Machine-learning estimates, not calculations

formula & functional & remark & result \\
\hline
tetragonal Bi$_2$O$_2$Te (101) with a tetragonal MnIr (110) overlayer & ML-predicted r²SCAN+rVV10 & this method failed a lab check: work of separation & work per unit area to separate the interface into two free surfaces 1.84 J/m² \\
Zr(0001) on Ti-ended Ti3AlC2(0001) (312 MAX structure) & ML-predicted r²SCAN+rVV10 & this method has passed no lab check, and failed one on pairs that react & reversible work per unit area to separate the interface into two free surfaces 3.92 J/m² \\
cubic Bi$_4$Si$_3$O$_{12}$ (110) with a rutile-type RuO$_2$ (100) overlayer & ML-predicted r²SCAN+rVV10 & this method failed a lab check: work of separation & work per unit area to separate the interface into two free surfaces 1.17 J/m² \\
P21/m ZrTe3(001) on R-3m Sr2NBr(10-14) & ML-predicted r²SCAN+rVV10 & this method failed a lab check: work of separation & work per unit area to separate the interface into two free surfaces 0.58 J/m² \\
Cu (111)/CaF$_2$ (110) interface & ML-predicted r²SCAN+rVV10 & this method failed a lab check: a work of adhesion's change between two substrates & reversible work per unit area to separate the interface into two free surfaces 0.52 J/m² \\
Rh (001)/VSi-ended V$_3$Si (001) interface & ML-predicted r²SCAN+rVV10 & this method has passed no lab check, and failed one on pairs that react & reversible work per unit area to separate the interface into two free surfaces 5.82 J/m² \\
Pnma Ni2Si(001) on R-3m SnSb2Te4(0001) & ML-predicted r²SCAN+rVV10 & this method failed a lab check: work of separation & work per unit area to separate the interface into two free surfaces 1.14 J/m² \\
orthorhombic LaGaO$_3$ (100) with an orthorhombic CoGe$_2$ (201) overlayer & ML-predicted r²SCAN+rVV10 & this method failed a lab check: work of separation & work per unit area to separate the interface into two free surfaces 0.93 J/m² \\
rhombohedral PtTe (0001) with a marcasite-type NiSb$_2$ (010) overlayer & ML-predicted r²SCAN+rVV10 & - & work per unit area to separate the interface into two free surfaces 0.62 J/m² \\
tetragonal BaTiO$_3$ (110) with a cubic LiBr (110) overlayer & ML-predicted r²SCAN+rVV10 & - & work per unit area to separate the interface into two free surfaces 1.17 J/m² \\
Fm-3m Na2S(111) on F-43m CuBr(110) & ML-predicted r²SCAN+rVV10 & - & work per unit area to separate the interface into two free surfaces 0.26 J/m² \\
rhombohedral KPrO$_2$ (10-14) with an orthorhombic ScAlN$_2$ (010) [wurtzite (10-10)] overlayer & ML-predicted r²SCAN+rVV10 & - & work per unit area to separate the interface into two free surfaces 1.09 J/m² \\
hexagonal AuSn (10-11) with a MgCu2-type ScNi$_2$ (100) overlayer & ML-predicted r²SCAN+rVV10 & - & work per unit area to separate the interface into two free surfaces 2.94 J/m² \\
hexagonal YSF (10-10) with a cubic Ge (110) overlayer & ML-predicted r²SCAN+rVV10 & - & work per unit area to separate the interface into two free surfaces 0.71 J/m² \\
orthorhombic InPO$_4$ (010) with a trigonal SrMg$_2$N$_2$ (10-11) overlayer & ML-predicted r²SCAN+rVV10 & - & work per unit area to separate the interface into two free surfaces 1.34 J/m² \\
orthorhombic VB (111) with a tetragonal BaNb$_4$O$_6$ (100) overlayer & ML-predicted r²SCAN+rVV10 & - & work per unit area to separate the interface into two free surfaces 3.44 J/m² \\
PbFCl-type LaSF (001) with a hexagonal WN (10-12) overlayer & ML-predicted r²SCAN+rVV10 & this method failed a lab check: work of separation & work per unit area to separate the interface into two free surfaces 2.02 J/m² \\
Pbcn W2C(010) on P63/mmc Ta3AlC2(0001) & ML-predicted r²SCAN+rVV10 & - & work per unit area to separate the interface into two free surfaces 5.66 J/m² \\
orthorhombic BaAg$_2$ (011) with a cubic SrMg (111) overlayer & ML-predicted r²SCAN+rVV10 & - & work per unit area to separate the interface into two free surfaces 1.08 J/m² \\
I4/mcm Ta2Ni(101) on Pm-3m NdCd(100) & ML-predicted r²SCAN+rVV10 & - & work per unit area to separate the interface into two free surfaces 3.58 J/m² \\
orthorhombic LaBO$_3$ (100) with an orthorhombic Sr$_2$PdO$_3$ (001) overlayer & ML-predicted r²SCAN+rVV10 & - & work per unit area to separate the interface into two free surfaces 0.93 J/m² \\
hexagonal InGaO$_3$ (10-12) with a tetragonal WSi$_2$ (001) overlayer & ML-predicted r²SCAN+rVV10 & this method failed a lab check: work of separation & work per unit area to separate the interface into two free surfaces 2.39 J/m² \\
Im-3m W(110) on Im-3m Ta(111) & ML-predicted r²SCAN+rVV10 & - & work per unit area to separate the interface into two free surfaces 5.31 J/m² \\
tetragonal BaSe$_3$ (100) with a tetragonal Nb$_5$Ge$_3$ (211) overlayer & ML-predicted r²SCAN+rVV10 & this method failed a lab check: work of separation & work per unit area to separate the interface into two free surfaces 2.41 J/m² \\
K (110)/SrF$_2$ (111) interface & ML-predicted r²SCAN+rVV10 & this method failed a lab check: a work of adhesion's change between two substrates & reversible work per unit area to separate the interface into two free surfaces 0.28 J/m² \\
tetragonal Co$_2$B (101) with a TiSi$_2$ (010) [Fddd] overlayer & ML-predicted r²SCAN+rVV10 & - & work per unit area to separate the interface into two free surfaces 3.72 J/m² \\
Fm-3m HgPo(100) on Cmcm Hf3AlN(010) & ML-predicted r²SCAN+rVV10 & - & work per unit area to separate the interface into two free surfaces 2.97 J/m² \\
trigonal SnS$_2$ (0001) with a monoclinic SrSiO$_3$ (10-1) overlayer & ML-predicted r²SCAN+rVV10 & - & work per unit area to separate the interface into two free surfaces 0.23 J/m² \\
Im-3m Na(110) on Fm-3m Ir(111) & ML-predicted r²SCAN+rVV10 & - & work per unit area to separate the interface into two free surfaces 1.93 J/m² \\
cubic PdCu$_3$ (100) with an orthorhombic FeAl$_3$Si$_2$ (001) overlayer & ML-predicted r²SCAN+rVV10 & - & work per unit area to separate the interface into two free surfaces 3.76 J/m² \\
tetragonal Sr$_4$As$_2$O (101) with a TaN (11-20) [P-62m] overlayer & ML-predicted r²SCAN+rVV10 & this method failed a lab check: work of separation & work per unit area to separate the interface into two free surfaces 1.13 J/m² \\
cubic NaF (100) with a cubic MgAg (100) overlayer & ML-predicted r²SCAN+rVV10 & this method failed a lab check: work of separation & work per unit area to separate the interface into two free surfaces 0.87 J/m² \\